Surrogate-model predictions

Crystal	Method	Remark	Work of separation [J/m²]
tungsten(110) on top of zirconia(−111) (baddeleyite structure)	ML-estimated r2SCAN+rVV10	this method failed a lab check: a work of adhesion's change between two substrates	1.83
P6/mmm ThNi2(10-10) on I-42d AgAlTe2(103)	ML-estimated r2SCAN+rVV10	this method failed a lab check: work of separation	2.54
palladium(111) on top of barium tungstate (101) (scheelite structure)	ML-estimated r2SCAN+rVV10	this method failed a lab check: a work of adhesion's change between two substrates	0.66
orthorhombic CaAg(001) on a trigonal hafnium ditelluride (0001) substrate	ML-estimated r2SCAN+rVV10	-	1.04
Im-3m Ta(100) on P21/c HfO2(10-1)	ML-estimated r2SCAN+rVV10	this method failed a lab check: work of separation	2.68
orthorhombic SrSn(111) on a hexagonal InGaO3(10-10) substrate	ML-estimated r2SCAN+rVV10	this method failed a lab check: work of separation	1.31
Pm-3m ScAl3(111) on Pm-3m LiTl(110)	ML-estimated r2SCAN+rVV10	-	1.53
tetragonal ditungsten boride (101) on a hexagonal magnesium diboride (10-11) substrate	ML-estimated r2SCAN+rVV10	-	3.96
tetragonal iron palladium (101) on a tetragonal Y2BiO2(001) substrate	ML-estimated r2SCAN+rVV10	-	2.82
Cmcm ZrTe5(010) on Cmce Ga(001)	ML-estimated r2SCAN+rVV10	-	0.39
P4/mmm PdHg(110) on Pnma Ir3Si4(100)	ML-estimated r2SCAN+rVV10	-	2.24
orthorhombic dimolybdenum carbide (101) on a trigonal magnesium iodide (0001) substrate	ML-estimated r2SCAN+rVV10	this method failed a lab check: work of separation	0.56
cubic lanthanum monotelluride (100) on an orthorhombic yttrium fluoride (010) substrate	ML-estimated r2SCAN+rVV10	this method failed a lab check: work of separation	0.4
indium(101) on top of molybdenum trioxide (100) (molybdite structure)	ML-estimated r2SCAN+rVV10	this method failed a lab check: a work of adhesion's change between two substrates	0.78
hexagonal terbium(0001) on a tetragonal TaNi2(001) substrate	ML-estimated r2SCAN+rVV10	-	3.91
P-31m CdAs2O6(10-10) on I-42d SiO2(001)	ML-estimated r2SCAN+rVV10	-	2.82